Estimates for ideal, clean interfaces

At the estimated r2SCAN+rVV10 level, Pm-3m Ti3AlN(100) on Fd-3m ZnCr2O4(100) (remark: this method failed a lab check: work of separation) shows a work of separation of 3.86 J/m².